Machine-learning estimates, not calculations

| compound | theory | remark | work of separation W_sep [J/m^2] |
|---|---|---|---|
| P63/mmc Pm(0001) on 6H SiC(0001)B | ML-estimated r2SCAN+rVV10 | this method failed a lab check: work of separation | 4.2 |
| LaSF(101) [P4/nmm] on ZnCl2(010) [Pna21] | ML-estimated r2SCAN+rVV10 | - | 0.7 |
| Nb(110) [Im-3m] on MgCl2(0001) [P-3m1] | ML-estimated r2SCAN+rVV10 | this method failed a lab check: work of separation | 0.23 |
| HfSiS(001) [P4/nmm] on Zr3O(10-11) [R-3c] | ML-estimated r2SCAN+rVV10 | - | 1.69 |